Machine-learning estimates, not calculations

compound; symmetry; case; method; remark; result
beta-Ga2O3; -; P on the Ga sublattice immediately neighbouring a single Li interstitial; ML-predicted HSE06; -; pair binding energy for a Fermi level at mid-gap -0.56 eV
monoclinic HfO2; -; first-neighbour pair formed by Nb substituting for Hf and Li at an interstitial site; ML-predicted HSE06; -; binding energy of the pair in charge state +2 -0.09 eV
α-Al2O3; -; nearest-neighbor pair of a Co interstitial and As at an O site; surrogate HSE06; shallow levels aren't counted; +1/0 level relative to the VBM 4.1 eV
beta-SiC; -; S_Si substitution next to Ti replacing a C atom; surrogate HSE06; shallow levels aren't counted; ε(+1/0) referenced to the valence band edge 1.9 eV
2H-WSe2; P63/mmc; Ti_W-Ti_W pair; ML-predicted HSE06; -; defect-pair binding energy for Ti_W(-2) + Ti_W(-1) → Ti_W–Ti_W(-3) -0.81 eV
ZrSiO4; I41/amd; S atom at an interstitial site in charge state 0, zircon-type; ML-predicted r2SCAN; -; migration enthalpy 0.37 eV
monoclinic ZrO2; -; Si occupying one O site paired with the N_O substitutional defect at nearest-neighbour distance; ML-HSE06; -; binding energy for N_O(-1) + Si_O(0) → N_O–Si_O(-1) 1.08 eV
zinc-blende GaAs; F-43m; extra, interstitial Be atom beside an O atom occupying an As site; ML-predicted HSE06; -; fixed-charge binding energy for O_As(-1) + Be_i(+2) → O_As–Be_i(+1) 1.91 eV
MgO; Fm-3m; nearest-neighbour configuration of interstitial Be and one Cr atom in an interstitial position; ML-HSE06; -; binding energy (positive if they attract) (Fermi level at the valence band's top) -1.8 eV
silicon; -; Ga_Si-W_Si complex; estimated HSE06; shallow levels aren't counted; +1/0 thermodynamic level (from VBM) 1.05 eV
rutile SnO2; P42/mnm; complex of Ta occupying one Sn site and S occupying one O site at nearest-neighbour separation; ML-predicted HSE06; -; complex binding energy, S_O(+4) + Ta_Sn(+1) → S_O–Ta_Sn(+5) -0.89 eV
rutile TiO2; P42/mnm; C substituting for O as a nearest neighbour of the Be-on-Ti substitution; surrogate HSE06; -; charge-neutral pair binding energy 5.06 eV
zinc-blende ZnS; -; Al_Zn-N_i complex; ML-HSE06; -; binding energy with pair and constituents neutral 3.02 eV
Ge-I; -; Cu at a Ge site paired with an extra, interstitial Cu atom; surrogate HSE06; shallow levels aren't counted; transition level for 0/-2 relative to the VBM 0.38 eV
2H-AlN; -; complex of As in place of one N atom and a Hf_Al substitution; surrogate HSE06; -; binding energy (positive if they attract) (As_N(0) + Hf_Al(-1) → As_N–Hf_Al(-1)) 0.75 eV